{"compound": "rhombohedral KYS2(10-14)/cubic AlAs(110)", "method": "ML-r2SCAN+rVV10 with HSE06 band edges", "band offset VBM(KYS2) − VBM(AlAs) [eV]": -1.20}
{"compound": "BiGaPd2Zr2", "space_group": "Cc, #9", "method": "ML-r2SCAN", "εs": 26.5}
{"compound": "a-Zr0.54Si0.27Al0.19O1.905", "method": "ML-r2SCAN", "remark": "a learned potential made the glass", "zero-frequency dielectric constant": 13.7}
{"compound": "PaPrO4", "space_group": "R-3m, #166", "method": "ML-r2SCAN", "hole mass [m_0]": 1.72}
{"compound": "monolayer ZrSe2 on TaSe2", "method": "ML-r2SCAN+rVV10 with HSE06 band edges", "remark": "this method failed a lab check", "Schottky barrier to the conduction band [eV]": 0.64}
{"compound": "Ba5TeS4", "space_group": "Immm", "system": "at 300 K", "method": "ML-r2SCAN+rVV10", "monoisotopic lattice thermal conductivity [W/(m·K)]": 3.5}
{"compound": "GaAs1−xSbx (x = 0.5625)/Al0.8125Ga0.1875As0.4375Sb0.5625 interface on InP(001)", "method": "ML-HSE06 + spin-orbit coupling", "remark": "this method failed a lab check", "band offset CBM(Al0.8125Ga0.1875As0.4375Sb0.5625) − CBM(GaAs0.4375Sb0.5625) [eV]": 0.42}
{"compound": "stack of two Cr monolayers", "method": "ML-r2SCAN+rVV10", "remark": "this method failed a lab check", "work of separation W_sep [J/m²]": 0.403}
{"compound": "TaV2 on SiGe(110)", "method": "ML-r2SCAN", "interfacial energy γ [J/m²]": 0.22}
{"compound": "TlKO2", "space_group": "P63/mmc, #194", "system": "O self-interstitial", "method": "an ML model of the study of a defect (r2SCAN, against HSE06's band edges)", "remark": "further charges may be stable", "defect formation energy for a midgap Fermi level, minimized over the allowed atomic chemical potentials [eV]": 2.19}
{"compound": "(0 0 1) TaMg2N3 surface", "space_group": "Fddd, #70", "method": "ML-r2SCAN+rVV10", "ionization potential [eV]": 4.64}
{"compound": "NaKSeO4", "space_group": "I-4, #82", "system": "Se-site vacancy", "method": "ML-r2SCAN with HSE06 band edges", "remark": "further charges may be stable", "trap level Et − Ev (0/-) [eV]": 4.21}
{"compound": "GeNb2O6", "space_group": "C2/c, #15", "system": "N substituting for O", "method": "an ML model of the study of a defect (r2SCAN, against HSE06's band edges)", "remark": "further charges may be stable", "defect formation energy for a midgap Fermi level, minimized over the allowed atomic chemical potentials [eV]": 1.89}
{"compound": "Hg5Te4Se", "space_group": "I4122, #98", "method": "ML-r2SCAN+rVV10", "compression modulus [GPa]": 39.5}
{"compound": "MoHfCa2O6", "space_group": "P-4, #81", "method": "ML-HSE06", "predicted band gap [eV]": 1.49}
{"compound": "Ru19La5Ge12", "space_group": "P-62m, #189", "method": "ML-r2SCAN", "compression modulus [GPa]": 179}
{"compound": "amorphous Hf77Y23 oxynitride with 41% N", "method": "ML-r2SCAN+rVV10", "remark": "a learned potential made the glass", "tensile modulus [GPa]": 147}
{"compound": "YSn3/F-terminated diamond(001) Schottky junction", "method": "ML-r2SCAN with HSE06 band edges", "remark": "this method failed a lab check", "Schottky barrier to the conduction band [eV]": 0.79}
{"compound": "(01-18) H7O3Br4 surface", "space_group": "R-3m, #166", "method": "ML-r2SCAN", "vacuum work function [eV]": 5.44}
{"compound": "CoNd2BaSe5", "space_group": "I4/mcm, #140", "method": "ML-HSE06", "remark": "4f levels left out", "predicted band gap [eV]": 1.61}
{"compound": "Tb/ZnO(000-1) Schottky junction", "method": "ML-r2SCAN", "interfacial energy γ [J/m²]": -7.10}
{"compound": "Sr0.5Ca0.5Hf0.25Sn0.75O3/SrxPb1−xSnO3 (x = 0.5) interface on PbSnO3(001)", "method": "an ML model of a dielectric-dependent hybrid + spin-orbit coupling", "remark": "this method failed a lab check", "band offset VBM(Sr0.5Ca0.5Hf0.25Sn0.75O3) − VBM(Sr0.5Pb0.5SnO3) [eV]": -1.10}
{"compound": "amorphous Hf0.6Si0.4O1.22N0.52 on GaN", "method": "ML-r2SCAN with hybrid band edges", "remark": "a learned potential made the glass; this method failed a lab check", "conduction band offset (Hf0.6Si0.4O1.22N0.52 relative to GaN) [eV]": 1.91}
{"compound": "(0 1 0) K2SiN2 surface", "space_group": "Ibam, #72", "method": "ML-r2SCAN", "ionization potential [eV]": 1.51}
{"compound": "Ta3Sc3Te4S8", "space_group": "P-3m1, #164", "method": "ML-HSE06", "predicted band gap [eV]": 0.00}
{"compound": "crystalline TaZrN2 electrode on HfO2", "method": "ML-r2SCAN", "remark": "a learned potential made the glass", "work of separation W_sep without relaxation [J/m²]": 1.23}
{"compound": "Si with a Zr0.6Ca0.4O1.6 overlayer", "method": "ML-r2SCAN with hybrid band edges", "remark": "a learned potential made the glass; this method failed a lab check", "conduction band offset (Zr0.6Ca0.4O1.6 relative to Si) [eV]": 1.49}
{"compound": "a-Te0.75Hf0.19La0.06O1.97", "method": "ML-r2SCAN", "remark": "a learned potential made the glass", "zero-frequency dielectric constant": 18.8}
{"compound": "W2AgTmO8", "space_group": "P2/c, #13", "method": "ML-r2SCAN", "modulus of rigidity (G) [GPa]": 36.1}
{"compound": "C9H13N3OSSn", "space_group": "P21, #4", "method": "ML-r2SCAN+rVV10", "effective mass of electrons [m_0]": 4.7}
{"compound": "Hg0.5625Cd0.0625Mg0.375Te/CdTe on CdTe(001)", "method": "ML-HSE06 + spin-orbit coupling", "remark": "this method failed a lab check", "band offset CBM(CdTe) − CBM(Hg0.5625Cd0.0625Mg0.375Te) [eV]": 0.35}
{"compound": "Sc3In5", "space_group": "Cmmm", "method": "ML-r2SCAN", "ρ(300 K) [μΩ-cm]": 24.5}